P63mc GaN(10-10) on P63/mmc Li3P(0001) was studied in ML-r²SCAN+rVV10 (remark: this method failed a lab check), where its ideal work of separation (W_sep) equals 1.4 J/m².